Estimated by a model fitted to DFT

With ML-predicted HSE06, we obtain for the Al_B-Nb_B complex in h-BN in P63/mmc a charge-neutral pair binding energy of 0.61 eV.

With ML-predicted HSE06, we obtain for calcium on the hafnium site paired with calcium on the hafnium site in monoclinic HfO2 (remark: shallow levels aren't counted) a position of the 0/-1 level above the VBM of 1.07 eV.

With ML-predicted HSE06, we obtain for a complex of sodium at an aluminum site and zinc in place of one aluminum atom in α-Al2O3 an energy lowering upon pairing, Na_Al(-2) + Zn_Al(-1) → Na_Al–Zn_Al(-3) of -0.92 eV.